Task: estimate the ML-r2SCAN+rVV10 result for amorphous Ge84Hf16 oxide (remark: a learned potential made the glass).
Answer: energy of formation ΔEf -2.0 eV/atom

Q: What does ML-r2SCAN+U give for Ba6La2Ti12Co9O48 (P-1)?
A: The hole effective mass is 6 m_0.

Q: What does ML-r2SCAN+rVV10 give for P4/nmm SnO(001) on P4/nmm NdOBr(001) (remark: this method failed a lab check)?
A: The ideal work of separation is 0.2 J/m2.

Task: estimate the ML-r²SCAN result for an amorphous SiO2/HfO2 stack with an oxide layer whose cations are 75% germanium and 25% molybdenum (remark: a learned potential made the glass; this method failed a lab check; the HfO2 is largely crystalline).
Answer: Vth shift -0.15 V